{"formula": "Hg in Mo at 900 K", "xc": "ML-DFT (r2SCAN)", "free energy of segregation to grain boundaries [eV]": -1.24}
{"formula": "Ag host with Li solute at T = 800 K", "xc": "ML-DFT (r2SCAN)", "free energy of segregation to grain boundaries [eV]": -0.09}
{"formula": "Mo host with Se solute at T = 850 K", "xc": "ML-DFT (r2SCAN)", "free energy of segregation to grain boundaries [eV]": -1.42}
{"formula": "Cu host with Cd solute at T = 400 K", "xc": "ML-DFT (r2SCAN)", "free energy of segregation to grain boundaries [eV]": -0.52}
{"formula": "Re in Al at 800 K", "xc": "ML-DFT (r2SCAN)", "free energy of segregation to grain boundaries [eV]": -0.29}
{"formula": "Al host with Pd solute at T = 400 K", "xc": "ML-DFT (r2SCAN)", "free energy of segregation to grain boundaries [eV]": -0.40}
{"formula": "H in Cu at 750 K", "xc": "ML-DFT (r2SCAN)", "free energy of segregation to grain boundaries [eV]": -0.20}
{"formula": "Nb in an hcp Co matrix (T = 600 K)", "xc": "ML-DFT (r2SCAN)", "free energy of segregation to grain boundaries [eV]": -0.49}
{"formula": "N in Al at 500 K", "xc": "ML-DFT (r2SCAN)", "free energy of segregation to grain boundaries [eV]": -0.37}
{"formula": "O in Ag at 700 K", "xc": "ML-DFT (r2SCAN)", "free energy of segregation to grain boundaries [eV]": -0.34}
{"formula": "Cu host with Sc solute at T = 500 K", "xc": "ML-DFT (r2SCAN)", "free energy of segregation to grain boundaries [eV]": -0.84}
{"formula": "Co host with Ge solute at T = 450 K", "xc": "ML-DFT (r2SCAN)", "free energy of segregation to grain boundaries [eV]": -0.33}
{"formula": "Ni host with Tc solute at T = 900 K", "xc": "ML-DFT (r2SCAN)", "free energy of segregation to grain boundaries [eV]": -0.22}
{"formula": "Au host with Zr solute at T = 700 K", "xc": "ML-DFT (r2SCAN)", "free energy of segregation to grain boundaries [eV]": -0.19}
{"formula": "Mo host with Fe solute at T = 600 K", "xc": "ML-DFT (r2SCAN)", "free energy of segregation to grain boundaries [eV]": -0.63}
{"formula": "Ni host with Sc solute at T = 750 K", "xc": "ML-DFT (r2SCAN)", "free energy of segregation to grain boundaries [eV]": -0.91}